Estimates for ideal, clean interfaces

Q: What does ML-estimated r2SCAN+rVV10 give for P-6m2 WC(10-10) grown on P2<sub>1</sub>/m Ir<sub>4</sub>Si<sub>5</sub>(001)?
A: The work of separation is 3.67 J/m².

Q: What does ML-estimated r2SCAN+rVV10 give for Fm-3m Cu(111) grown on P3<sub>1</sub>21 Se(10-10) (remark: this method failed a lab check: work of separation)?
A: The work of separation is 1.36 J/m².

Q: What does ML-estimated r2SCAN+rVV10 give for P-3m1 NiTe<sub>2</sub>(0001) grown on Fm-3m Au(111)?
A: The work of separation is 1.16 J/m².

Q: What does ML-estimated r2SCAN+rVV10 give for Pm-3m HfRu(110) grown on Pn-3m SiC<sub>2</sub>N<sub>4</sub>(110) (remark: this method failed a lab check: work of separation)?
A: The work of separation is 1.18 J/m².

Q: What does ML-estimated r2SCAN+rVV10 give for I4/mmm Ca4P2O(001) on F-43m ThNiSn(100)?
A: The work of separation is 1.8 J/m².

Q: What does ML-estimated r2SCAN+rVV10 give for Ccce AuSn<sub>4</sub>(001) grown on C2/m Sr<sub>2</sub>Ru<sub>3</sub>O<sub>10</sub>(100)?
A: The work of separation is 1.35 J/m².

Q: What does ML-estimated r2SCAN+rVV10 give for P6<sub>3</sub>mc MoN(11-20) grown on I4/mcm Ta<sub>5</sub>Si<sub>3</sub>(101)?
A: The work of separation is 4.71 J/m².

Q: What does ML-estimated r2SCAN+rVV10 give for I4/m Nb5Se4(100) on Pm-3m MgAu(100)?
A: The work of separation is 0.74 J/m².

Task: estimate the ML-estimated r2SCAN+rVV10 result for the diamond-type C(001)/Bi(0001) interface (remark: this method failed its lab check).
Answer: work of separation 0.69 J/m²

Q: What does ML-estimated r2SCAN+rVV10 give for Tl(0001) on Sn-ended Ti2SnC(0001) (211 MAX structure) (remark: this method has passed no lab check, and failed one on pairs that react)?
A: The work of separation is 1.18 J/m².

Task: estimate the ML-estimated r2SCAN+rVV10 result for R-3m Bi3Se4(0001) on Fm-3m SrO(100) (remark: this method failed a lab check: work of separation).
Answer: work of separation 0.32 J/m²

Q: What does ML-estimated r2SCAN+rVV10 give for P-6m2 MoP(0001) grown on P6<sub>3</sub>/mmc Tl(10-11)?
A: The work of separation is 2.45 J/m².

Task: estimate the ML-estimated r2SCAN+rVV10 result for Pmmn RuB<sub>2</sub>(100) grown on Imm2 SrSi<sub>6</sub>N<sub>8</sub>(110) (remark: this method failed a lab check: work of separation).
Answer: work of separation 2.75 J/m²

Q: What does ML-estimated r2SCAN+rVV10 give for Pmmn Cu3Al(021) on P4/mmm PdHg(111)?
A: The work of separation is 2.8 J/m².

Task: estimate the ML-estimated r2SCAN+rVV10 result for P-6m2 NbN(10-10) grown on Pm-3m SrMg(110).
Answer: work of separation 2.08 J/m²

Task: estimate the ML-estimated r2SCAN+rVV10 result for P4/mbm Nb<sub>3</sub>Si<sub>2</sub>(100) grown on P6<sub>2</sub>22 NbGe<sub>2</sub>(10-10).
Answer: work of separation 3.73 J/m²

Q: What does ML-estimated r2SCAN+rVV10 give for Pnma LaRhO<sub>3</sub>(110) grown on P6<sub>3</sub>mc BeO(0001)B?
A: The work of separation is 2.97 J/m².

Task: estimate the ML-estimated r2SCAN+rVV10 result for F-43m TbNiSb(110) grown on Pa-3 MgSe<sub>2</sub>(110).
Answer: work of separation 1.84 J/m²

Q: What does ML-estimated r2SCAN+rVV10 give for P63/mmc Os(0001) on Cmcm NbB(001)?
A: The work of separation is 5.14 J/m².

Task: estimate the ML-estimated r2SCAN+rVV10 result for P2<sub>1</sub>3 PtAl(110) grown on P-6m2 MoC(10-10).
Answer: work of separation 3.21 J/m²

Task: estimate the ML-estimated r2SCAN+rVV10 result for Pna2<sub>1</sub> MgSiN<sub>2</sub>(100) grown on R-3m RbTmS<sub>2</sub>(10-11).
Answer: work of separation 1.03 J/m²

Q: What does ML-estimated r2SCAN+rVV10 give for I4/mmm In(001) grown on Fm-3m NaBr(110) (remark: this method failed a lab check: work of separation)?
A: The work of separation is 0.27 J/m².

Task: estimate the ML-estimated r2SCAN+rVV10 result for P6<sub>3</sub>/mmc Zr<sub>2</sub>InN(0001) grown on Fm-3m Cs<sub>2</sub>TeBr<sub>6</sub>(111) (remark: this method failed a lab check: work of separation).
Answer: work of separation 2.04 J/m²

Q: What does ML-estimated r2SCAN+rVV10 give for P6<sub>3</sub>/mmc Sr(0001) grown on R-3m Sb<sub>2</sub>Te<sub>3</sub>(0001) (remark: this method failed a lab check: work of separation)?
A: The work of separation is 1.49 J/m².